* germanium telluride (GeTe) in No. 36: ML-r2SCAN and r2SCAN+rVV10 static k value 30.4
* Na4LiOsO6 in No. 12: ML-r2SCAN meta-GGA static k value 15.3